Surrogate-model predictions

When a single Cr interstitial immediately neighbouring an interstitial Cu atom in monoclinic HfO2 is calculated with ML-predicted HSE06 (remark: shallow levels aren't counted), the energy of the 0/-1 transition above the valence band top is 4.9 eV.
We ran estimated r2SCAN on interstitial Ta diffusion in ZnS [F-43m] (zinc-blende, charge 0) and found that its activation energy for migration is 1.09 eV.
We ran ML-estimated HSE06 on a pair made of a Br-for-As substitution and an interstitial vanadium atom in zinc-blende GaAs [F-43m, #216] and found that its E_bind (Br_As^0 + vanadium_i^+ -> (Br_As-vanadium_i)^+, isolated defects minus complex) is 0.56 eV.
We ran ML-estimated r2SCAN on Y_Ni + V_Ni complex in fcc Ni and found that its energy barrier for diffusion (excluding formation) is 1.53 eV.